Surrogate-model predictions

At the ML-predicted r²SCAN+rVV10 level, Ni3Sn4(001) on AgLaOS(102) (remark: this method failed a lab check: work of separation) shows a work of separation W_sep of 1.28 J/m².

At the ML-predicted r²SCAN+rVV10 level, V-terminated SrVO3(001) (cubic perovskite type) with an Al(001) overlayer (remark: this method has passed no lab check, and failed one on pairs that react) shows a work of separation W_sep of 1.59 J/m².

According to ML-predicted r²SCAN+rVV10, ErMg(110) on Ti5Al2C3(0001) has a work of separation W_sep of 2.97 J/m².

According to ML-predicted r²SCAN+rVV10, TiRu(110) on HoRh(111) has a work of separation W_sep of 3.66 J/m².

According to ML-predicted r²SCAN+rVV10, IrGe(001) on PbS(111) (remark: this method failed a lab check: work of separation) has a work of separation W_sep of 0.86 J/m².

According to ML-predicted r²SCAN+rVV10, BaMoO3(100) on Ni(100) has a work of separation W_sep of 2.57 J/m².

At the ML-predicted r²SCAN+rVV10 level, R-3m PdCoO2(01-15) on P4132 Nb3Al2C(100) shows a work of separation W_sep of 3.95 J/m².

At the ML-predicted r²SCAN+rVV10 level, Ru(10-11) on hexagonal CuAlO2(11-20) (remark: this method failed a lab check: work of separation) shows a work of separation W_sep of 1.91 J/m².

At the ML-predicted r²SCAN+rVV10 level, NbN(110) (rock salt type) with a Sr(111) overlayer (remark: this method has passed no lab check, and failed one on pairs that react) shows a work of separation W_sep of 2.41 J/m².

At the ML-predicted r²SCAN+rVV10 level, Ti3SiC2(0001) on ThNi2(10-11) shows a work of separation W_sep of 3.78 J/m².

According to ML-predicted r²SCAN+rVV10, Nb-terminated NbB2(0001) (aluminium diboride type) with a Zr(0001) overlayer (remark: this method has passed no lab check, and failed one on pairs that react) has a work of separation W_sep of 4.58 J/m².

At the ML-predicted r²SCAN+rVV10 level, C2/m CoGe(100) on I4/m Nb5Te4(110) shows a work of separation W_sep of 1.38 J/m².

At the ML-predicted r²SCAN+rVV10 level, Ta2Si(211) on YCu5(10-10) shows a work of separation W_sep of 3.27 J/m².

According to ML-predicted r²SCAN+rVV10, bcc W(111) on ZrRu(110) has a work of separation W_sep of 4.22 J/m².

According to ML-predicted r²SCAN+rVV10, Pnnm CuSe2(101) on P42/mnm V8N(110) has a work of separation W_sep of 4.29 J/m².

According to ML-predicted r²SCAN+rVV10, Tl2PtCl6(110) on orthorhombic BaTiO3(010) has a work of separation W_sep of 0.4 J/m².